# Output of a DFT surrogate for materials that may not exist (not first-principles results)

ML-r²SCAN+rVV10 with HSE06 band edges predicts that P63/mmc WS2(0001) on P-6c2 BaTiSi3O9(0001) has a barrier height for holes going from WS2 to BaTiSi3O9 of 2.6 eV. ML-r²SCAN+rVV10 with HSE06 band edges gives Pnma CaMnO3(010) on R3m MoS2(0001) a barrier height for holes going from CaMnO3 to MoS2 of -1.4 eV.